Approximate values from a learned model for real and hypothetical materials (not simulated directly):

Formula & Space group & Functional & Absorption threshold for vertical transitions at α = 10 μm⁻¹ [eV] \\
\hline
K$_{2}$CrOF$_{5}$ & Cmcm, #63 & ML-r²SCAN+U shifted to the HSE06 gap & 5.85 \\